Machine-learning estimates for known or invented materials (not calculations):

When amorphous Sb13Sn23Te64 is calculated with ML-r2SCAN+rVV10 (remark: a learned potential made the glass), the volumetric mass density is 5.98 g cm⁻³.